A fitted model's guesses.

amorphous Hf22.4Ga13.1O64.5
functional: ML-r2SCAN+rVV10
remark: a learned potential made the glass
formation energy: -3.15 eV/atom

amorphous Hf47Al34La19 oxide
functional: ML-r2SCAN+rVV10
remark: a learned potential made the glass
formation energy: -3.60 eV/atom

amorphous cobalt-zirconium-boron (87 at.% Co, 8 at.% Zr and 5 at.% B)
functional: ML-r²SCAN
remark: a learned potential made the glass
formation energy: 0.04 eV/atom

amorphous lanthanum-oxygen-hydrogen (70 at.% La, 7 at.% O and 23 at.% H, mass density 2.113 g cm⁻³)
functional: ML-r2SCAN+rVV10
remark: a learned potential made the glass
formation energy: -0.56 eV/atom

amorphous Y39Hf37Al24 oxynitride with 19% N
functional: ML-r2SCAN+rVV10
remark: a learned potential made the glass
formation energy: -3.25 eV/atom

amorphous Zr84Zn6Te5Nb5 oxide
functional: ML-r2SCAN+rVV10
remark: a learned potential made the glass
formation energy: -3.41 eV/atom

amorphous barium-germanium-antimony-sulfur (14 at.% Ba, 26 at.% Ge, 37 at.% Sb and 23 at.% S)
functional: ML-r2SCAN+rVV10
remark: a learned potential made the glass
formation energy: -0.39 eV/atom

amorphous B14Se68S18
functional: ML-r2SCAN+rVV10
remark: a learned potential made the glass
formation energy: -0.09 eV/atom

amorphous Al25.6Nb6.2Si4.8O63.4
functional: ML-r2SCAN+rVV10
remark: a learned potential made the glass
formation energy: -3.10 eV/atom

amorphous Nb63B22Ta15 oxide
functional: ML-r2SCAN+rVV10
remark: a learned potential made the glass
formation energy: -2.79 eV/atom

amorphous Ti26.4Ge4.6Ta2O67
functional: ML-r2SCAN+rVV10
remark: a learned potential made the glass
formation energy: -3.06 eV/atom

amorphous germanium-antimony-tellurium (19 at.% Ge, 40 at.% Sb and 41 at.% Te)
functional: ML-r2SCAN+rVV10
remark: a learned potential made the glass
formation energy: 0.07 eV/atom

amorphous Si0.333C0.611N0.056:H (10 at.% H, mass density 2.289 g cm⁻³)
functional: ML-r2SCAN+rVV10
remark: a learned potential made the glass
formation energy: 0.29 eV/atom

amorphous Sn43Si30Zn15In12 oxide
functional: ML-r2SCAN+rVV10
remark: a learned potential made the glass
formation energy: -2.09 eV/atom

amorphous hafnium-selenium-sulfur (59 at.% Hf, 27 at.% Se and 14 at.% S)
functional: ML-r2SCAN+rVV10
remark: a learned potential made the glass
formation energy: -1.02 eV/atom

amorphous Si6Te70S24
functional: ML-r2SCAN+rVV10
remark: a learned potential made the glass
formation energy: 0.01 eV/atom